Surrogate-model predictions

- hexagonal ThNi2(0001) on a trigonal Ag2F(10-10) substrate: surrogate r²SCAN+rVV10 work of separation 3.59 J m-2
- tetragonal In(101) on a rhombohedral Pt2Te3(0001) substrate: surrogate r²SCAN+rVV10 work of separation 0.57 J m-2
- Fd-3m TiW(110) [bcc (110)] on P63/mmc Os(10-10): surrogate r²SCAN+rVV10 work of separation 6.15 J m-2
- cubic YPt3(100) on a hexagonal YSF(10-10) substrate: surrogate r²SCAN+rVV10 (remark: this method failed a lab check: work of separation) work of separation 1.54 J m-2